Surrogate-model predictions (not simulated directly)

We ran ML-r2SCAN+rVV10 on the (21-30) C26H18N8O6 surface (P63mc) and found that its ionization energy is 5.58 eV.

When amorphous Ge27P27Si25B21 oxide is calculated with ML-r2SCAN with HSE06's shift (remark: a learned potential made the glass; this method failed a lab check), the estimated Tauc gap is 5.81 eV.

We ran ML-RPBE on the (113) Fe9Ge2Sb surface (P4/mmm) and found that its adsorption energy of O by RPBE is -0.37 eV.

When cubic MgAl2O4 (111) deposited on wurtzite-derived Zn2PN3 (100) is calculated with ML-r2SCAN+rVV10 with HSE06 band edges, the valence offset (film less substrate) is -1.29 eV.

When bcc Cs (111)/corundum-type Mg4Nb2O9 (0001) is calculated with ML-r2SCAN+rVV10 (remark: this method failed a lab check), the work of separation is 0.84 J/m².

We ran ML-r2SCAN+rVV10 with HSE06 band edges on orthorhombic BaZnF4 (010) with a hexagonal LaZn5 (11-21) overlayer (remark: this method failed a lab check) and found that its electron barrier is 0.95 eV.

We ran ML-r²SCAN on a dilute Sr solute in elemental tantalum (Im-3m) and found that its heat of solution from its element is 4.22 eV.

We ran ML-optB86b-vdW on Ag2Bi4O9Sn (Cm) and found that its formation energy is -1.14 eV/atom.

We ran ML-r2SCAN+rVV10 on monolayer Bi2Se3 on a NbS2 electrode and found that its unrelaxed work of separation is 0.27 J/m².

We ran ML-r²SCAN on the (11-20) Al3Sr surface (P63/mmc) and found that its surface energy is 0.82 J/m2.

We ran ML-r²SCAN on Li6N9Ti2UZr18 (P4/mmm) and found that its estimated band gap is 0.00 eV.

We ran ML-r2SCAN+rVV10 on tetragonal SnF4 (001)/orthorhombic GeS2 (100) (remark: this method failed a lab check) and found that its work of separation is 0.13 J/m².

We ran ML-r²SCAN on Ba2Au7Sb (P-4m2) and found that its formation energy is -0.54 eV/atom.

We ran ML-r2SCAN+rVV10 on BeCd3Sb4Se4 (P3) and found that its bulk modulus is 42.5 GPa.

We ran ML-r2SCAN+rVV10 on Ag5BrF4 (C2/m) and found that its estimated band gap is 0.14 eV.

We ran ML-r²SCAN on the ScNi/CdZnTe2 (110) interface and found that its interface energy is -0.17 J/m².